Machine-learning estimates, not calculations

a Fe3Al (110)/Li3P (10-10) stack was studied in ML-r2SCAN+rVV10 (remark: this method failed a lab check: work of separation), where its W_sep equals 1.18 J/m².